Approximate values from a learned model for real and hypothetical materials (not simulated directly).

## copper (Cu), dilute solid solution of yttrium
ML-DFT (r2SCAN) results
heat of solution from its element: 1.07 eV

## Sc2CN (space group R-3m, #166)
ML-DFT (r2SCAN) results
phonon-limited resistivity at 300 K: 19.3 μΩ cm

## BaGdAgSe3 (space group Cmcm, #63)
ML-r2SCAN+rVV10 results
electron effective mass: 0.83 electron masses

## single-layer arsenene/Y (10-10)
ML-r2SCAN+rVV10 with HSE06 band edges results
remark: this method failed a lab check
electron barrier: 1.28 eV

## La5Si2 (space group C2/c)
ML-DFT (r2SCAN) results
plasma frequency: 1.67 eV

## BaLaNi8O2 (space group P6/mmm, #191)
ML-DFT (r2SCAN) results
plasma frequency: 2.33 eV

## MgVO(PO4) (space group P-1, #2)
ML-r2SCAN+U results
electron effective mass: 5.0 electron masses

## CsNbO3 (space group Cc)
ML-DFT (r2SCAN) results
remark: without LO-TO splitting
highest zone-center phonon: 854 cm⁻¹

## KPd4F12 (space group Im-3, #204)
ML-hybrid DFT (HSE06) results
predicted band gap: 0.00 eV

## AlCu3(021) (space group Pmm2, #25)
ML-DFT (r2SCAN) results
work function: 4.66 eV

## V2AlC contact on Si (110), with La segregated at the interface
ML-DFT (r2SCAN) results
interface energy: 0.21 J/m²

## Hg3HfSe2Cl6 (space group P21/c, #14)
ML-r2SCAN+rVV10 results
shear modulus: 10.3 GPa

## PrZn2Ga2 (space group I4/mmm)
ML-DFT (r2SCAN) results
remark: without LO-TO splitting
highest zone-center phonon: 219 cm⁻¹

## HoPt2Ge(112) (space group Pnma, #62)
ML-DFT (r2SCAN) results
surface energy: 1.33 J/m²

## baryte (barium sulphate), oxygen self-interstitial
ML-DD-RSH-CAM results
remark: further charges may be stable
transition level above valence band (+1/0): 2.95 eV

## Sc8Sb3As3N2 (space group Imm2, #44)
ML-r2SCAN+rVV10 results
shear modulus: 47.9 GPa